Ca3Si2O7 (tricalcium disilicate) [Cmc2_1, no. 36] by ML-r²SCAN => estimated band gap 5.22 eV
Zn2Tc3Sb2Mo3Pt2 [P4_132, no. 213] by ML-r²SCAN => estimated band gap 0.00 eV